Surrogate-model predictions

surrogate HSE06 gives Si on Al's site next to Sn on Al's site in alpha-Al2O3 in R-3c (remark: shallow levels aren't counted) a transition level below conduction band (0/-2) of 1.22 eV.
surrogate HSE06 predicts that a Mg atom occupying a Hf site next to an O_i interstitial in monoclinic HfO2 in P21/c has a binding energy associated with Mg_Hf(-2) + O_i(0) → Mg_Hf–O_i(-2) of 0.6 eV.
estimated HSE06 predicts that Pd on Si's site next to Sb on Si's site in silicon has a binding energy when E_F lies at the conduction band's bottom of 0.69 eV.
estimated HSE06 predicts that the nearest-neighbour configuration of a single H interstitial and Re on the Ga sublattice in wurtzite GaN has a complex binding energy for total charge 0 of 1.53 eV.